Estimates for ideal, clean interfaces

Task: estimate the estimated r2SCAN+rVV10 result for a film of hexagonal NbSe₂ (0001) on cubic Mo₃Ge (111).
Answer: W_sep 2.46 J/m2

Q: What does estimated r2SCAN+rVV10 give for a film of monoclinic ZnWO₄ (111) on cubic PbTe (110)?
A: The W_sep is 0.48 J/m2.

Q: What does estimated r2SCAN+rVV10 give for Fm-3m TiN(100) on Im-3m Li(100)?
A: The W_sep is 1.46 J/m2.

Q: What does estimated r2SCAN+rVV10 give for Fd-3m ZrMo2(110) on Pnma YScO3(100) (remark: this method failed a lab check: work of separation)?
A: The W_sep is 2.39 J/m2.

Q: What does estimated r2SCAN+rVV10 give for a film of cubic GaAs (111)B on tetragonal BaS₃ (101)?
A: The W_sep is 0.9 J/m2.

Q: What does estimated r2SCAN+rVV10 give for a film of cubic AlP (111)A on rhombohedral RbLaSe₂ (0001)?
A: The W_sep is 0.21 J/m2.

Task: estimate the estimated r2SCAN+rVV10 result for Fm-3m CsF(100) on Pa-3 RuTe2(100).
Answer: W_sep 0.25 J/m2

Task: estimate the estimated r2SCAN+rVV10 result for a film of tetragonal AlInAs₂ (001) [zincblende (100)] on cubic AlAs (100).
Answer: W_sep 1.39 J/m2

Q: What does estimated r2SCAN+rVV10 give for a film of hexagonal TaB₂ (10-12) on cubic InAs (110) (remark: this method failed a lab check: work of separation)?
A: The W_sep is 1.92 J/m2.

Q: What does estimated r2SCAN+rVV10 give for a film of tetragonal MoO₂ (101) on hexagonal BaAgSb (0001) (remark: this method failed a lab check: work of separation)?
A: The W_sep is 0.93 J/m2.

Task: estimate the estimated r2SCAN+rVV10 result for Fd-3m YPt2(110) on Fm-3m Li2S(110) (remark: this method failed a lab check: work of separation).
Answer: W_sep 1.32 J/m2

Task: estimate the estimated r2SCAN+rVV10 result for a film of tetragonal HfSiS (001) on fcc Cu (110).
Answer: W_sep 1.36 J/m2

Q: What does estimated r2SCAN+rVV10 give for P63/mmc Os(0001) on P4132 Nb3Al2C(100)?
A: The W_sep is 4.78 J/m2.

Q: What does estimated r2SCAN+rVV10 give for a film of fcc Au (110) on trigonal Ac₂O₃ (01-11) (remark: this method failed a lab check: work of separation)?
A: The W_sep is 1.37 J/m2.

Q: What does estimated r2SCAN+rVV10 give for P4/mmm TiAlN2(110) [rock salt (100)] on Pnnm RuSb2(101) (remark: this method failed a lab check: work of separation)?
A: The W_sep is 1.5 J/m2.

Task: estimate the estimated r2SCAN+rVV10 result for Pm-3m TiIr3(100) on F-43m YPtSb(110) (remark: this method failed a lab check: work of separation).
Answer: W_sep 3.42 J/m2

Task: estimate the estimated r2SCAN+rVV10 result for a film of Au (001) on VSi₂ (11−21) (remark: this method has passed no lab check, and failed one on pairs that react).
Answer: W_sep 2.72 J/m2

Q: What does estimated r2SCAN+rVV10 give for a film of Pu2C3-type Y₂C₃ (110) on α-V₃S (110)?
A: The W_sep is 2.62 J/m2.

Q: What does estimated r2SCAN+rVV10 give for a film of cubic SnF₃ (110) on hexagonal WSe₂ (0001)?
A: The W_sep is 0.17 J/m2.

Task: estimate the estimated r2SCAN+rVV10 result for a film of cubic ScAl₃ (111) on Cu3Au-type PaIr₃ (111).
Answer: W_sep 4.27 J/m2

Task: estimate the estimated r2SCAN+rVV10 result for a film of hcp Lu (0001) on cubic BaNbO₃ (111).
Answer: W_sep 2.77 J/m2

Task: estimate the estimated r2SCAN+rVV10 result for a film of wurtz-stannite AgCd₂GaS₄ (100) on rutile CoF₂ (100).
Answer: W_sep 0.57 J/m2

Q: What does estimated r2SCAN+rVV10 give for a film of Nb (110) on BaO-ended BaZrO₃ (001) (remark: this method failed a lab check: a work of adhesion's change between two substrates)?
A: The W_sep is 1.05 J/m2.

Q: What does estimated r2SCAN+rVV10 give for a film of cubic NiAl (110) on B₂₇-TiB (001)?
A: The W_sep is 3.53 J/m2.